{"compound": "Ca5MnO6", "space_group": "C2/m", "system": "(201) surface, from the bulk band edges", "method": "ML-HSE", "valence band maximum below the vacuum level [eV]": 4.17}